Rough figures, taken from calculations and perturbed at random

approximate HSE06 gives a La–O defect pair (La_Al–O_i) in corundum (aluminium oxide) a binding energy of the complex ((La_Al–O_i)^{+} formed from La_Al^{0} + O_i^{+}, energy cost of separating the pair) of 0.72 eV.
approximate HSE06 gives a B–N defect pair (B_Ga–N_As) in zinc-blende gallium(III) arsenide a binding energy of the complex (neutral defects, energy cost of separating the pair) of -1.27 eV.